Machine-learning estimates, not calculations

{"formula": "IrF3(10-11)/YN(100) interface", "xc": "ML-estimated r2SCAN+rVV10", "ideal work of separation (W_sep) [J m-2]": 2.39}
{"formula": "Pm-3m RbAu(110) on I-42d CdSnP2(100)", "xc": "ML-estimated r2SCAN+rVV10", "ideal work of separation (W_sep) [J m-2]": 0.93}
{"formula": "VNi3(101)/TiH2(101) interface", "xc": "ML-estimated r2SCAN+rVV10", "ideal work of separation (W_sep) [J m-2]": 3.43}
{"formula": "NiB(111)/LaOCl(001) interface", "xc": "ML-estimated r2SCAN+rVV10", "remark": "this method failed a lab check: work of separation", "ideal work of separation (W_sep) [J m-2]": 0.36}
{"formula": "ScSb(100)/YNiBi(100) interface", "xc": "ML-estimated r2SCAN+rVV10", "remark": "this method failed a lab check: work of separation", "ideal work of separation (W_sep) [J m-2]": 1.53}
{"formula": "Zr2Se(100)/NiSb2(010) interface", "xc": "ML-estimated r2SCAN+rVV10", "ideal work of separation (W_sep) [J m-2]": 1.17}
{"formula": "P-6m2 WC(10-11) on C2/m Ni3Sn4(100)", "xc": "ML-estimated r2SCAN+rVV10", "ideal work of separation (W_sep) [J m-2]": 3.55}
{"formula": "Nb3Au(100)/YCu5(10-10) interface", "xc": "ML-estimated r2SCAN+rVV10", "ideal work of separation (W_sep) [J m-2]": 3.45}